crystal & functional & unrelaxed work of separation [J/m²] \\
\hline
monolayer Bi2Te3 on Cd(10-10) & ML-r2SCAN+rVV10 & 0.44 \\
SnO monolayer contacted by HfTe2 & ML-r2SCAN+rVV10 & 0.20 \\
monolayer ZrS3 on Au(100) & ML-r2SCAN+rVV10 & 0.63 \\
BiOCl monolayer contacted by 1T-TaSe2 & ML-r2SCAN+rVV10 & 0.23 \\
ZrSe2 monolayer contacted by ZrN(100) & ML-r2SCAN+rVV10 & 1.64 \\
WSSe monolayer (S side down) contacted by Ag(100) & ML-r2SCAN+rVV10 & 0.70 \\
monolayer WSi2N4 on TiN(100) & ML-r2SCAN+rVV10 & 0.46 \\
SnO monolayer contacted by 1T-TaSe2 & ML-r2SCAN+rVV10 & 0.24 \\
Bi2Te3 monolayer contacted by Pt(110) & ML-r2SCAN+rVV10 & 2.72 \\
TiS3 monolayer contacted by NiSi2(111) & ML-r2SCAN+rVV10 & 0.62 \\
PtSe2 monolayer contacted by As(01-12) & ML-r2SCAN+rVV10 & 0.37 \\
α-In2Se3 monolayer (tetrahedral In down) contacted by Al(110) & ML-r2SCAN+rVV10 & 0.71 \\
GeS monolayer contacted by VS2 & ML-r2SCAN+rVV10 & 0.35 \\
monolayer SnSe on Pb(111) & ML-r2SCAN+rVV10 & 0.51 \\
monolayer BiOI on Pt3Sn(111) & ML-r2SCAN+rVV10 & 0.38 \\
monolayer BiOCl on Ru(10-11) & ML-r2SCAN+rVV10 & 0.64 \\
Bi2Te3 monolayer contacted by ZrSiS & ML-r2SCAN+rVV10 & 0.31 \\
ZrS2 monolayer contacted by Ag(111) & ML-r2SCAN+rVV10 & 0.85 \\
α-In2Se3 monolayer (octahedral In down) contacted by Ca2N & ML-r2SCAN+rVV10 & 2.81 \\
phosphorene monolayer contacted by Nb(110) & ML-r2SCAN+rVV10 & 5.18 \\
GaS monolayer contacted by Zr(0001) & ML-r2SCAN+rVV10 & 5.73 \\
SnSe monolayer contacted by Pt(110) & ML-r2SCAN+rVV10 & 3.30 \\
MoSi2N4 monolayer contacted by HfN(100) & ML-r2SCAN+rVV10 & 0.83 \\
α-In2Se3 monolayer (octahedral In down) contacted by Al(111) & ML-r2SCAN+rVV10 & 0.87 \\
h-BN monolayer contacted by Y(10-10) & ML-r2SCAN+rVV10 & 0.82 \\
Sb2Te3 monolayer contacted by ZrSiS & ML-r2SCAN+rVV10 & 0.33 \\
GaTe monolayer contacted by ZrTe2 & ML-r2SCAN+rVV10 & 0.24 \\
Bi2Se3 monolayer contacted by Co(0001) & ML-r2SCAN+rVV10 & 1.94 \\
WSSe monolayer (S side down) contacted by HfSiS & ML-r2SCAN+rVV10 & 0.29 \\
BiOI monolayer contacted by Tl(10-10) & ML-r2SCAN+rVV10 & 0.32 \\
GeSe monolayer contacted by TiTe2 & ML-r2SCAN+rVV10 & 0.33 \\
monolayer MoSi2N4 on Ir(110) & ML-r2SCAN+rVV10 & 0.77 \\